# Properties predicted by machine learning for materials that may not exist

Calculations on amorphous As26Te74 with ML-r2SCAN+rVV10 (remark: a learned potential made the glass) yield an elastic modulus of 18.8 GPa.
Calculations on non-crystalline Zr–Nb–La–O (12 at.% Zr, 11 at.% Nb, 10.3 at.% La and 66.8 at.% O) with ML-r2SCAN+rVV10 (remark: a learned potential made the glass) yield an elastic modulus of 96 GPa.
Calculations on amorphous Fe63Nb19B18 with ML-r²SCAN (remark: a learned potential made the glass; the modulus is about 15% above a fully relaxed glass's) yield an elastic modulus of 163 GPa.
Calculations on amorphous Nb67Ti25N8 oxide with ML-r2SCAN+rVV10 (remark: a learned potential made the glass) yield an elastic modulus of 76 GPa.